These calculated values have been blurred a little, so none is exact

## monoclinic ZrO2, La occupying one Zr site and substitutional Nb on the Zr site on neighbouring sites
approximate HSE06 results
remark: the host may rearrange around La_Zr–Nb_Zr(+2)
transition level for +2/+1 relative to the VBM: 0.54 eV

## SiO2, B on interstitial sites carrying total charge -1, α-quartz
approximate HSE06 results
remark: The r2SCAN search in the smaller supercell gave a path whose top lies 0.4 eV above this path's highest saddle in that same cell
migration barrier (in all three dimensions): 2.57 eV

## garnet Y₃Al₅O₁₂, diffusion of interstitial vanadium, charge state +2, unpaired electrons: 3
approximate r2SCAN results
migration barrier in all three dimensions: 1.17 eV

## wurtzite BeO in P63mc, vacancy on the Be sublattice and a vacant Be site side by side
approximate HSE06 results
remark: v_Be–v_Be(+1) can rearrange into a lower defect; the host may rearrange around v_Be–v_Be(+1); v_Be–v_Be can rearrange into a lower defect
thermodynamic charge transition level (+1/0) from the valence band: 0.41 eV

## anatase TiO2, F_O-V_Ti pair
approximate HSE06 results
remark: the host may rearrange around F_O–v_Ti(+1)
CBM-referenced depth of ε(+1/-3): 2.15 eV

## B4 ZnO, Ag on Zn's site next to Sn on Zn's site
approximate HSE06 results
energy released by the reaction Ag_Zn(-1) + Sn_Zn(+2) → Ag_Zn–Sn_Zn(+1): 0.83 eV

## HfO2 in Pca21, mobile interstitial P, q = +5, polar orthorhombic
approximate r2SCAN results
long-range migration barrier (along [0 0 1]): 1.51 eV

## Ge in Fd-3m, 0 state of interstitial As, diamond-cubic, unpaired electrons: 1
approximate HSE06 results
rate-limiting migration barrier (in all three dimensions): 0.4 eV